Calculated results with some random noise added

Task: estimate the approximate HSE06 result for N on O's site next to S on O's site in monoclinic HfO2 (P21/c) (remark: a level of N_O–S_O may be missing).
Answer: E(+1/-1) − E_VBM 2.11 eV